Formula  Symmetry  Case  Functional  Result
P42/mnm Bi2MgO6(101) on R-3m CdCN2(01-12)  -  -  ML-r2SCAN+rVV10 with HSE06 band edges  valence offset (film less substrate) -1.23 eV
Y5Sn3 on BP(001)  -  -  ML-DFT-r2SCAN  interface energy 0.33 J/m²
CuHfPSi  I4/mcm, #140  -  ML-DFT-r2SCAN  energy of formation -0.67 eV per atom
Mn$_2$Sn  P-3m1, #164  (01-12) slab  ML-DFT-r2SCAN  work function 4.23 eV